Predictions of a model fitted to DFT for known or invented materials (not first-principles results)

The (210) surface of CaCu2SnSe4 (space group I-4) (from the bulk band edges) was studied in ML-HSE06, where its ionization energy equals 5.58 eV.
Sc4Be2GeTe10 (space group C2) was studied in ML-r2SCAN, where its bulk modulus equals 32.7 GPa.
Within ML-r²SCAN+rVV10, a C2/c BiVO4 (010)/Fd-3m Ge (110) stack, coincidence cell 4 (remark: this method failed a lab check) is found to have a work of separation of 0.93 J/m².
LaNbSi4 (space group F222) was studied in ML-PBEsol, where its predicted band gap equals 0.00 eV.
The (110) face of ScCuNi4Mo3N7 (space group P4/mmm) was studied in an ML model of the study of adsorption in HSE06+D4 (starting from r²SCAN's structures), where its adsorption energy of H by HSE06+D4 equals -0.89 eV.
The (010) face of V3CoRh (space group Pnna) was studied in ML-r2SCAN, where its work function equals 4.41 eV.
Within ML-r2SCAN, Y3Fe2Tc3 (space group Pmmm) is found to have a phonon-limited resistivity at 300 K of 62 μΩ cm.
Pr3RhPd2Sn3 (space group P-62m) was studied in ML-r2SCAN, where its shear modulus equals 42.8 GPa.
Pd3CuAl4 (space group R3) was studied in ML-r2SCAN, where its plasma frequency equals 4.99 eV.
the amorphous SiO2/HfO2 interface modified by an oxide layer of 75 at.% Rb and 25 at.% Sc on a cation basis was studied in ML-r2SCAN (remark: a learned potential made the glass; this method failed a lab check; the HfO2 is largely crystalline), where its threshold shift equals -1.669 V.
melt-quenched amorphous B0.63Ca0.15Mg0.11Zr0.11O1.425 was studied in ML-r²SCAN with HSE06's shift (remark: a learned potential made the glass; this method failed a lab check), where its predicted Tauc gap equals 6.01 eV.
The (023) surface of VNiB (space group Cmcm) was studied in ML-RPBE, where its adsorption energy of CO by RPBE equals -1.68 eV.